Machine-learning estimates, not calculations

formula & space group & case & theory & remark & result \\
\hline
diamond cubic Si & - & Sc_Si-V_Si complex & ML-estimated HSE06 & shallow levels aren't counted & ε(+1/0) referenced to the valence band edge 0.17 eV \\
wurtzite AlN & P63mc & Sn on Al's site next to Y on Al's site & ML-predicted HSE06 & - & binding energy (positive if they attract) (between neutral defects) 0.18 eV \\
3C-SiC & F-43m & complex of boron in place of one carbon atom and bismuth substituting for carbon & ML-estimated HSE06 & - & fixed-charge binding energy for B_C(-1) + Bi_C(+1) → B_C–Bi_C(0) 0.74 eV \\
sapphire (Al2O3) & - & complex of As at an Al site and As replacing an O atom & ML-HSE06 & - & pair binding energy (As_Al(+2) + As_O(+2) → As_Al–As_O(+4)) -0.32 eV \\
ZrSiO4 & I41/amd & Ge on Si's site next to Ni on Zr's site & ML-predicted HSE06 & - & binding energy (positive if they attract) (Ge_Si(-2) + Ni_Zr(-2) → Ge_Si–Ni_Zr(-4)) -0.7 eV \\
Ge & Fd-3m & Hf interstitial in charge state 0, diamond-cubic & estimated r2SCAN & - & diffusion barrier 1.76 eV \\
CuAu-I ordered InGaAs2 & - & Ca on In's site next to La on In's site, an ordered alloy & ML-estimated HSE06 & - & fixed-charge binding energy for Ca_In(-1) + La_In(0) → Ca_In–La_In(-1) -0.05 eV \\
diamond & - & Nb interstitial, q = +1 & ML-predicted r2SCAN & - & hopping barrier for long-range diffusion 3.1 eV \\
zinc-blende ZnSe & - & 0 state of interstitial Te atoms & estimated r2SCAN & - & energy barrier for diffusion (excluding formation) 0.7 eV \\
wurtzite ZnO & - & one Zn atom in an interstitial position in the first coordination shell of the Al_Zn substitutional defect & surrogate HSE06 & - & binding energy (positive if they attract) (Al_Zn(+1) + Zn_i(+2) + 2 e⁻ → Al_Zn–Zn_i(+1)) -0.68 eV \\
zinc-blende GaAs & - & As occupying one Ga site and a vacancy on the As sublattice side by side & ML-HSE06 & - & neutral binding energy 1.72 eV \\
monoclinic HfO2 & P21/c & complex of the Zr-on-Hf substitution and interstitial K at nearest-neighbour separation & ML-predicted HSE06 & shallow levels aren't counted & transition level above valence band (0/-1) 5.48 eV \\